Fm-3m ZrO2(111) on P21/c La2Si2O7(001) by ML-r2SCAN+rVV10 → dipole potential step across the interface 0.4 eV
tetragonal Zn$_4$Cd$_{11}$CaS$_{16}$ in I-42m by ML-r2SCAN+rVV10 → formation energy E$_f$ calculated with spin–orbit coupling (SOC) -0.9 eV atom⁻¹